Surrogate-model predictions

We ran ML-predicted HSE06 on a defect pair of lutetium at the hafnium position and beryllium at the hafnium position (LuHf–BeHf) in monoclinic hafnium dioxide (P2₁/c, monoclinic) (remark: shallow levels aren't counted) and found that its acceptor ionization energy (0/-) is 1.02 eV.